Learned estimates of DFT results for possibly hypothetical materials (not calculations).

According to ML-r²SCAN, orthorhombic CaGeB2Te4S2 in Pnnm has a vm of 1.98 km/s. At the ML-r2SCAN+rVV10 with HSE06 band edges level, a lithium atom occupying a zinc lattice site in tetragonal ordered Mg0.5Zn0.5Se in P-4m2 (in the growth that favours it most) (remark: further charges may be stable) shows a formation energy at the VBM for charge state +1 of 1.15 eV. At the ML-r2SCAN+rVV10 level, monoclinic LaEr3 in C2/m shows a longitudinal sound velocity of 2.85 km/s. According to ML-r²SCAN, orthorhombic Zr2MnTc3Ni2 in Amm2 has a total DOS at the Fermi energy of 0.78 per eV per atom.